Surrogate-model predictions

With ML-estimated r²SCAN+rVV10, we obtain for R-3m Bi3Se4(0001) on P63/mmc Al5C3N(0001) (remark: this method failed a lab check: work of separation) a work of interfacial separation of 0.36 J/m2.
Calculations on PdGe (011) [Pnma] deposited on Ag3Sn (100) [Pmmn] with ML-estimated r²SCAN+rVV10 yield a work of interfacial separation of 1.71 J/m2.
Calculations on PbClF (001) [P4/nmm] deposited on Sr2In2O5 (100) [Ima2] with ML-estimated r²SCAN+rVV10 yield a work of interfacial separation of 0.88 J/m2.
Calculations on TiSi2 (010) [Cmcm] deposited on NaBr (110) [Fm-3m] with ML-estimated r²SCAN+rVV10 (remark: this method failed a lab check: work of separation) yield a work of interfacial separation of 0.71 J/m2.
Calculations on Zn (0001) on an YTaO4 (010) substrate with ML-estimated r²SCAN+rVV10 (remark: this method failed a lab check: a work of adhesion's change between two substrates) yield a work of separation (WoS) of 0.48 J/m2.
With ML-estimated r²SCAN+rVV10, we obtain for NbPd3 (101) [I4/mmm] deposited on WP2 (010) [Cmc21] a work of interfacial separation of 3.94 J/m2.
With ML-estimated r²SCAN+rVV10, we obtain for CuAl (001) [C2/m] deposited on TiB2 (10-12) [P6/mmm] a work of interfacial separation of 3.5 J/m2.
Calculations on I4/mmm WSi2(001) on P-3m1 SrMg2Sb2(0001) with ML-estimated r²SCAN+rVV10 (remark: this method failed a lab check: work of separation) yield a work of interfacial separation of 1.26 J/m2.
Calculations on K3Bi (10-11) [P63/mmc] deposited on Tl2O (0001) [R-3m] with ML-estimated r²SCAN+rVV10 yield a work of interfacial separation of 0.43 J/m2.
With ML-estimated r²SCAN+rVV10, we obtain for TaSb2 (20-1) [C2/m] deposited on NbTe2 (10-1) [C2/m] a work of interfacial separation of 0.7 J/m2.
Calculations on MoGe2 (101) [Pnma] deposited on Zr3GeO8 (001) [I-42m] with ML-estimated r²SCAN+rVV10 (remark: this method failed a lab check: work of separation) yield a work of interfacial separation of 1.32 J/m2.
With ML-estimated r²SCAN+rVV10, we obtain for La2Zr2O7 (110) [Fd-3m] deposited on CsH (110) [Fm-3m] a work of interfacial separation of 0.61 J/m2.
Calculations on ZrSi (111) [Cmcm] deposited on CuAl (10-1) [C2/m] with ML-estimated r²SCAN+rVV10 yield a work of interfacial separation of 2.47 J/m2.
Calculations on P4/nmm LaOF(101) on Fm-3m Mg2Ge(110) with ML-estimated r²SCAN+rVV10 yield a work of interfacial separation of 0.92 J/m2.
With ML-estimated r²SCAN+rVV10, we obtain for W(110) on Mo-ended MoB2(0001) (rhombohedral MoB2 structure) (remark: this method has passed no lab check, and failed one on pairs that react) a work of separation (WoS) of 6.25 J/m2.
Calculations on TbTe (100) [Fm-3m] deposited on HfB2 (11-20) [P6/mmm] with ML-estimated r²SCAN+rVV10 yield a work of interfacial separation of 1.87 J/m2.
With ML-estimated r²SCAN+rVV10, we obtain for Ta (111) [Im-3m] deposited on CaMg2N2 (0001) [P-3m1] (remark: this method failed a lab check: work of separation) a work of interfacial separation of 2.19 J/m2.
Calculations on V (110) [Im-3m] deposited on Rb2PtS2 (013) [Immm] with ML-estimated r²SCAN+rVV10 (remark: this method failed a lab check: work of separation) yield a work of interfacial separation of 2.04 J/m2.
With ML-estimated r²SCAN+rVV10, we obtain for Ag (111) [Fm-3m] deposited on Hf2Ge (112) [I4/mcm] a work of interfacial separation of 2.46 J/m2.
With ML-estimated r²SCAN+rVV10, we obtain for Sn (100) on an IrO2 (100) substrate (remark: this method has passed no lab check, and failed one on pairs that react) a work of separation (WoS) of 2.29 J/m2.
Calculations on ZrS (001) [P4/nmm] deposited on RbBr (100) [Fm-3m] with ML-estimated r²SCAN+rVV10 (remark: this method failed a lab check: work of separation) yield a work of interfacial separation of 0.32 J/m2.
Calculations on Cu (100) [Fm-3m] deposited on LaRh (010) [Cmcm] with ML-estimated r²SCAN+rVV10 yield a work of interfacial separation of 2.28 J/m2.
With ML-estimated r²SCAN+rVV10, we obtain for P4/nmm ZrSiSe(001) on Cmcm SrSn(010) a work of interfacial separation of 0.83 J/m2.
With ML-estimated r²SCAN+rVV10, we obtain for RhTe (10-10) [P63/mmc] deposited on Mo2N (001) [I41/amd] a work of interfacial separation of 1.75 J/m2.
With ML-estimated r²SCAN+rVV10, we obtain for Pd7Se2 (001) [P21/c] deposited on FePt (001) [P4/mmm] a work of interfacial separation of 3.69 J/m2.
With ML-estimated r²SCAN+rVV10, we obtain for WO3 (001) [P4/nmm] deposited on NaMgF3 (010) [Pnma] a work of interfacial separation of 0.4 J/m2.
Calculations on MoP (10-11) [P-6m2] deposited on Ga (001) [Cmce] with ML-estimated r²SCAN+rVV10 yield a work of interfacial separation of 2.47 J/m2.
With ML-estimated r²SCAN+rVV10, we obtain for Pm-3m TbZn(100) on Fd-3m MgCu2(111) a work of interfacial separation of 2.94 J/m2.
With ML-estimated r²SCAN+rVV10, we obtain for TiAlN2 (001) [P4/mmm] [rock salt (100)] deposited on Sr3P4 (100) [Fdd2] (remark: this method failed a lab check: work of separation) a work of interfacial separation of 1.09 J/m2.
With ML-estimated r²SCAN+rVV10, we obtain for InBi (001) [P4/nmm] deposited on YZn (100) [Pm-3m] a work of interfacial separation of 1.85 J/m2.
Calculations on Be(0001) on Ga2O3(11−20) (corundum structure) with ML-estimated r²SCAN+rVV10 (remark: this method failed a lab check: a work of adhesion's change between two substrates) yield a work of separation (WoS) of 2.26 J/m2.
With ML-estimated r²SCAN+rVV10, we obtain for R-3c Ni3C(10-14) on P2/c ScTaO4(11-1) (remark: this method failed a lab check: work of separation) a work of interfacial separation of 1.34 J/m2.